crystal; space group; functional; result
Na5Fr4Si4O16Cl; I-4; ML-r2SCAN, quasi-harmonic to first order; mean linear thermal expansion at 300 K by r2SCAN 20 10⁻⁶/K
Sn; Im-3m; ML-r²SCAN; mean linear thermal expansion at 300 K 24 ppm/K
NdCuO2; P63/mmc; ML-r2SCAN, quasi-harmonic to first order; mean linear thermal expansion at 300 K by r2SCAN 3 10⁻⁶/K
LiBi4C14; P6/mmm; ML-r2SCAN, quasi-harmonic to first order; mean linear thermal expansion at 300 K by r2SCAN 12 10⁻⁶/K
YScZn4Ge4Pt4; Pmmn; ML-r2SCAN, quasi-harmonic to first order; mean linear thermal expansion at 300 K by r2SCAN 12 10⁻⁶/K
Ta3S4; P63/m; ML-r²SCAN; mean linear thermal expansion at 300 K 8 ppm/K
TiSb; P6_3/mmc; ML-r²SCAN; mean linear thermal expansion at 300 K 9 ppm/K
Ba5V4O15; P-3m1; ML-r²SCAN; mean linear thermal expansion at 300 K 17 ppm/K
Fe2MgAl; I4mm; ML-r²SCAN; mean linear thermal expansion at 300 K 14 ppm/K
CdSe; F-43m; ML-r2SCAN+rVV10, quasi-harmonic to first order; mean linear thermal expansion at 300 K by r2SCAN 3 10⁻⁶/K
Mn7Al4CoMo; P4/mmm; ML-r²SCAN; mean linear thermal expansion at 300 K 13 ppm/K
Ni2Te8Pt35Se22; P3m1; ML-r2SCAN, quasi-harmonic to first order; mean linear thermal expansion at 300 K by r2SCAN 8 10⁻⁶/K
SrLaIr4; F-43m; ML-r2SCAN, quasi-harmonic to first order; mean linear thermal expansion at 300 K by r2SCAN 10 10⁻⁶/K
CaMg5P4; P-3m1; ML-r²SCAN; mean linear thermal expansion at 300 K 14 ppm/K
Au4ZnSn; F-43m; ML-r2SCAN, quasi-harmonic to first order; mean linear thermal expansion at 300 K by r2SCAN 22 10⁻⁶/K
Ta3InB2; P6_3/mmc; ML-r²SCAN; mean linear thermal expansion at 300 K 6 ppm/K
ScTi2SbPb2O11; Pbcn; ML-r²SCAN; mean linear thermal expansion at 300 K 6 ppm/K
Ga2SbAs; P-4m2; ML-r2SCAN+rVV10; mean linear thermal expansion at 300 K 7 ppm/K
Zn2GeO4; Pnma; ML-r²SCAN; mean linear thermal expansion at 300 K 3 ppm/K
Sr8CdFe6RhO24; Pm-3m; ML-r2SCAN, quasi-harmonic to first order; mean linear thermal expansion at 300 K by r2SCAN 14 10⁻⁶/K
Rb2U3HfO12; R-3m; ML-r²SCAN; mean linear thermal expansion at 300 K 7 ppm/K
HfMoZn; Pnma; ML-r²SCAN; mean linear thermal expansion at 300 K 8 ppm/K
BaZn; Cmcm; ML-r²SCAN; mean linear thermal expansion at 300 K 21 ppm/K
Rh2Zn9; P2_1/c; ML-r2SCAN, quasi-harmonic to first order; mean linear thermal expansion at 300 K by r2SCAN 16 10⁻⁶/K